Rough figures, taken from calculations and perturbed at random

wurtzite aluminium nitride [P6₃mc, No. 186], S on the N site adjacent to Ga on the Al site by approximate HSE06 hybrid DFT -> pair binding energy (Ga_Al (q = 0) + S_N (q = 0) ⇌ (Ga_Al-S_N) (q = 0), isolated defects minus complex) 0.47 eV
diamond cubic elemental silicon, Te at a substitutional site adjacent to C at a substitutional site by approximate HSE06 hybrid DFT -> pair binding energy (neutral defects, isolated defects minus complex) 1.15 eV
4H-carborundum, S on the C site adjacent to O on the C site by approximate HSE06 hybrid DFT (remark: O_C–S_C(+4) may not be converged) -> pair binding energy (O_C (q = +2) + S_C (q = +2) ⇌ (O_C-S_C) (q = +4), isolated defects minus complex) -1.49 eV
monoclinic hafnium(IV) oxide [P2₁/c, No. 14], F on the O site adjacent to Ba on the Hf site by approximate HSE06 hybrid DFT (remark: the host may rearrange around Ba_Hf–F_O(+2); a lower state of Ba_Hf–F_O(+2) may be missing; the host may rearrange around Ba_Hf(+1); a lower state of Ba_Hf(+1) may be missing) -> pair binding energy (Ba_Hf (q = +1) + F_O (q = +1) ⇌ (Ba_Hf-F_O) (q = +2), isolated defects minus complex) 0.37 eV
θ-aluminum(III) oxide, H at an interstitial site adjacent to Si on the Al site by approximate HSE06 hybrid DFT -> pair binding energy (Fermi energy at mid-gap, isolated defects minus complex) -0.4 eV
hexagonal gallium mononitride, vacant N site adjacent to C on the Ga site by approximate HSE06 hybrid DFT (remark: C_Ga–v_N can rearrange into a lower defect) -> pair binding energy (neutral defects, isolated defects minus complex) 1.84 eV